Surrogate-model predictions for real and hypothetical materials (not calculations).

1. glassy Si0.76Ba0.24O1.091N0.446: an ML model of a learned potential mass density 3.35 g/cc
2. glassy Si21Te79: an ML model of a learned potential mass density 4.80 g/cc
3. amorphous Sb12Te57Se31: an ML model of a learned potential mass density 5.51 g/cc
4. amorphous As81La11Ti8 oxynitride with 33% N: an ML model of a learned potential mass density 4.44 g/cc
5. amorphous Si77Sc12Al11 oxynitride with 9% N: an ML model of a learned potential mass density 2.47 g/cc
6. amorphous Si68La32 oxynitride with 28% N: an ML model of a learned potential mass density 4.04 g/cc
7. amorphous Si84Al16 oxynitride with 40% N: an ML model of a learned potential mass density 2.68 g/cc
8. amorphous As24Ge19Te57: an ML model of a learned potential mass density 5.22 g/cc
9. glassy 90.7SiO2-9.3Ta2O5 (mol%): an ML model of a learned potential mass density 3.02 g/cc
10. glassy Si31Sb10Te40S19: an ML model of a learned potential mass density 3.75 g/cc
11. glassy Si0.53Ta0.36Mg0.11O1.19N0.586: an ML model of a learned potential mass density 4.80 g/cc
12. amorphous Ge25Si10Ga6Se59: an ML model of a learned potential mass density 4.18 g/cc
13. glassy 76.5SiO2-9.3La2O3-14.2TiO2 (mol%): an ML model of a learned potential mass density 3.04 g/cc
14. glassy Ge18Si21Te61: an ML model of a learned potential mass density 4.62 g/cc
15. glassy Si0.5Ta0.36Ti0.14O1.09N0.727: an ML model of a learned potential mass density 4.86 g/cc
16. glassy Se28Ga17Sb9Te38S8: an ML model of a learned potential mass density 5.13 g/cc
17. glassy Si0.66Al0.29Sr0.05O0.999N0.538: an ML model of a learned potential mass density 2.82 g/cc
18. glassy As24Ga9Si6Se55S6: an ML model of a learned potential mass density 4.03 g/cc
19. amorphous Ge39Ga23Te24Se14: an ML model of a learned potential mass density 4.98 g/cc
20. glassy Al0.52Si0.4Sc0.08O1.035N0.443: an ML model of a learned potential mass density 2.89 g/cc
21. glassy Sb40Se8Si11S41: an ML model of a learned potential mass density 3.95 g/cc
22. glassy Si0.78Al0.22O1.544N0.231: an ML model of a learned potential mass density 2.43 g/cc
23. glassy 40.3Al2O3-50.7SiO2-9Ta2O5 (mol%): an ML model of a learned potential mass density 3.27 g/cc
24. amorphous Si48Mg44Ti8 oxynitride with 28% N: an ML model of a learned potential mass density 2.83 g/cc
25. amorphous La68F25Al7 oxynitride with 37% N: an ML model of a learned potential mass density 5.62 g/cc
26. glassy Si0.75Sr0.21Y0.04O1.057N0.475: an ML model of a learned potential mass density 3.15 g/cc
27. amorphous As50Ge6Se44: an ML model of a learned potential mass density 4.28 g/cc
28. glassy 75.9SiO2-14.9La2O3-9.2TiO2 (mol%): an ML model of a learned potential mass density 3.42 g/cc
29. glassy Ge16Sb14Te44Se26: an ML model of a learned potential mass density 5.15 g/cc
30. amorphous Si49Al41La10 oxynitride with 35% N: an ML model of a learned potential mass density 3.30 g/cc
31. glassy 42Y2O3-40Ga2O3-18Sc2O3 (mol%): an ML model of a learned potential mass density 4.61 g/cc
32. glassy Ge18As16Se26Te40: an ML model of a learned potential mass density 4.82 g/cc